Approximate values from a learned model for known or invented materials:

ML-r²SCAN+rVV10 run on Sr2CaTe3 [No. 164] finished: energy separation ΔE to the next valence band = 0.00 eV
ML-r2SCAN run on Nb3TeI3Cl4 [No. 148] finished: energy separation ΔE to the next valence band = 0.00 eV
ML-r2SCAN run on K3Sb3O6(AsO4)2 [No. 14] finished: energy separation ΔE to the next valence band = 0.00 eV
ML-r²SCAN+rVV10 run on Np4Bi2BSF9 [No. 2] finished: energy separation ΔE to the next valence band = 0.04 eV
ML-r2SCAN run on Y3TaFe2Mo2O14 [No. 1] finished: energy separation ΔE to the next valence band = 0.17 eV
ML-r2SCAN run on SrCaU3Ag3S11 [No. 2] finished: energy separation ΔE to the next valence band = 0.04 eV
ML-r²SCAN+rVV10 run on Cs2GaI3 [No. 71] finished: energy separation ΔE to the next valence band = 0.89 eV
ML-r2SCAN run on Ca4TbO(SbO3)3 [P4332] finished: energy separation ΔE to the next valence band = 0.00 eV
ML-r2SCAN run on AcGeF7 [No. 14] finished: energy separation ΔE to the next valence band = 0.00 eV
ML-r2SCAN run on PrScGe2O7 [No. 5] finished: energy separation ΔE to the next valence band = 0.11 eV
ML-r²SCAN+rVV10 run on C11H13BrN2O [No. 4] finished: energy separation ΔE to the next valence band = 0.00 eV
ML-r²SCAN+rVV10 run on Ca2AgSbTe4 [P2/m] finished: energy separation ΔE to the next valence band = 0.43 eV
ML-r²SCAN+rVV10 run on GdAl3Cl12 [No. 151] finished: energy separation ΔE to the next valence band = 0.00 eV
ML-r²SCAN+rVV10 run on C6H6CdN4 [No. 2] finished: energy separation ΔE to the next valence band = 0.01 eV
ML-r²SCAN+rVV10 run on Cs3BeCl5 [No. 140] finished: energy separation ΔE to the next valence band = 0.00 eV
ML-r²SCAN+rVV10 run on RbNbBr3Cl3 [No. 160] finished: energy separation ΔE to the next valence band = 0.01 eV